Machine-learning estimates, not calculations

[surrogate r2SCAN+rVV10] cubic NiAl (111) grown on cubic CaS (100) (remark: this method failed a lab check: work of separation): work of separation = 1.09 J/m²
[surrogate r2SCAN+rVV10] Cmmm BiTi8O7(010) on Pbca ZnSb(010) (remark: this method failed a lab check: work of separation): work of separation = 1.22 J/m²
[surrogate r2SCAN+rVV10] tetragonal YSi2 (001) grown on cubic AgCl (100) (remark: this method failed a lab check: work of separation): work of separation = 1.15 J/m²
[surrogate r2SCAN+rVV10] Pm-3m ScPt3(100) on Fm-3m KCl(100) (remark: this method failed a lab check: work of separation): work of separation = 0.49 J/m²
[surrogate r2SCAN+rVV10] tetragonal FePt (001) grown on tetragonal Zr2Si (101): work of separation = 4.27 J/m²
[surrogate r2SCAN+rVV10] R-3m Y2C(0001) on Ibam Ba2ZnAs2(110) (remark: this method failed a lab check: work of separation): work of separation = 0.91 J/m²
[surrogate r2SCAN+rVV10] orthorhombic ScGe (010) grown on tetragonal BaTiO3 (110) (remark: this method failed a lab check: work of separation): work of separation = 1.51 J/m²
[surrogate r2SCAN+rVV10] P63/mmc Ti(10-10) on P4/nmm BiOCl(001) (remark: this method failed a lab check: work of separation): work of separation = 1.76 J/m²
[surrogate r2SCAN+rVV10] rhombohedral Bi (0001) grown on cubic AlAs (111)A (remark: this method failed a lab check: work of separation): work of separation = 0.63 J/m²
[surrogate r2SCAN+rVV10] Pm-3m TbHg(111) on Pnma GeSe(100) (remark: this method failed a lab check: work of separation): work of separation = 2.02 J/m²
[surrogate r2SCAN+rVV10] cubic FeRh (100) grown on tetragonal HgCdTe2 (001) [zincblende (100)] (remark: this method failed a lab check: work of separation): work of separation = 2.03 J/m²
[surrogate r2SCAN+rVV10] cubic K (111) grown on cubic Li (110): work of separation = 0.42 J/m²
[surrogate r2SCAN+rVV10] P21/c Ag2SiS3(10-1) on P63/mmc ScAl3C3(0001): work of separation = 1.5 J/m²
[surrogate r2SCAN+rVV10] orthorhombic ScSi (001) grown on orthorhombic Pt3Ge2 (001): work of separation = 2.35 J/m²
[surrogate r2SCAN+rVV10] hexagonal Ru (10-11) grown on cubic Cu3Au (111): work of separation = 3.82 J/m²
[surrogate r2SCAN+rVV10] Pb(111) on ReB2(11−20) (rhenium diboride structure) (remark: this method has passed no lab check, and failed one on pairs that react): work of separation = 2.14 J/m²
[surrogate r2SCAN+rVV10] P213 PtAl(111) on Fm-3m Yb(111): work of separation = 3.7 J/m²
[surrogate r2SCAN+rVV10] hexagonal BaAg5 (10-10) grown on tetragonal Pt2Si (101): work of separation = 2.1 J/m²
[surrogate r2SCAN+rVV10] cubic NbC (100) grown on tetragonal BaSe3 (001) (remark: this method failed a lab check: work of separation): work of separation = 1.02 J/m²
[surrogate r2SCAN+rVV10] cubic Mo (110) grown on cubic RuAl (110): work of separation = 5.01 J/m²
[surrogate r2SCAN+rVV10] Ca (001)/ZnO (10−10) stack (remark: this method failed a lab check: a work of adhesion's change between two substrates): work of separation = 1.9 J/m²
[surrogate r2SCAN+rVV10] orthorhombic LaOS (201) grown on cubic LaP (100): work of separation = 1.2 J/m²
[surrogate r2SCAN+rVV10] tetragonal YB4 (100) grown on hexagonal Ta2GaC (0001): work of separation = 3.09 J/m²
[surrogate r2SCAN+rVV10] hexagonal InN (11-20) grown on cubic ZnGa2O4 (100): work of separation = 2.66 J/m²
[surrogate r2SCAN+rVV10] orthorhombic MgGeN2 (100) grown on rhombohedral RbLaO2 (0001): work of separation = 0.35 J/m²
[surrogate r2SCAN+rVV10] tetragonal ZrAl3 (101) grown on hexagonal Hf3Al3C5 (0001): work of separation = 2.61 J/m²
[surrogate r2SCAN+rVV10] Bi(0001) on KBr(001) (rock salt structure) (remark: this method failed a lab check: a work of adhesion's change between two substrates): work of separation = 0.24 J/m²
[surrogate r2SCAN+rVV10] cubic ScPt (111) grown on tetragonal YSi2 (103): work of separation = 2.75 J/m²
[surrogate r2SCAN+rVV10] Fm-3m TbAs(100) on P6/mmm SrAg5(0001): work of separation = 1.46 J/m²
[surrogate r2SCAN+rVV10] orthorhombic Nb2B3 (111) grown on orthorhombic TlI (001) (remark: this method failed a lab check: work of separation): work of separation = 0.96 J/m²
[surrogate r2SCAN+rVV10] rhombohedral KLaO2 (10-14) grown on hexagonal LaSeF (10-10): work of separation = 0.46 J/m²
[surrogate r2SCAN+rVV10] Pt (001)/ZrC (110) stack (remark: this method has passed no lab check, and failed one on pairs that react): work of separation = 4.92 J/m²